ML-r2SCAN meta-GGA gives the Ti/BP (001) metal-semiconductor junction an interfacial energy of -0.47 J/m^2. ML-r2SCAN with HSE06 band edges gives the LaTe/InAlP₂ (001) metal-semiconductor junction (remark: this method failed a lab check) an n-type Schottky barrier height of 1.02 eV.